Estimates, from a fitted model

For each compound: ML-estimated melting point [K]; ML-estimated bulk modulus B [GPa]; ML-estimated formation enthalpy [eV/atom]; ML-estimated volume per atom V₀ [Å³/atom]
Gd3Ga5S12 | 1400 62 -1.5 21.7
CaCd3 | 950 45.4 -0.29 23.9
Pt(SO4)2 | 730 32.6 -1.1 12.97
Nd2Pd2O7 | 1800 179 -2.1 12.51
InO (C2/m) | 1600 88 -1.6 17.15
FI | 350 11.7 -0.9 25.2
KSe | 880 18.3 -1.1 35.3
ErSeCl | 1600 31.2 -2.3 27.9
Hg4SSe2O | 930 58 -0.29 24.1
OBr | 270 8.9 -0.07 22.1
Cs3Pd4N | 940 27.8 -0.18 27.7
NaAg | 630 26.2 0.01 22.9
Ca5S2 (C2/c, #15) | 1500 37.4 -1.4 30.5
Ba2Mg(ScO2)6 | 2200 137 -3.7 12.89
LuMg3SBr7 | 1000 23.8 -1.9 27.5
Bi2Ir3C2 | 1300 131 0.17 16.76
SrGa2S6Ge | 1200 43.6 -1.1 22.5
Co2.1Al0.9O4 | 2100 221 -2.0 9.48
Li2CaTa2Re2O14 | 1400 97 -2.5 11.83
KPd13 | 1700 160 -0.02 15.83
NaSi2Rh3 | 1700 162 -0.73 14.78
Rb3MnBr5 | 770 14.5 -1.8 36.1
MoSn | 1700 139 -0.01 18.91
Zr5In3 | 1800 96 -0.42 22.6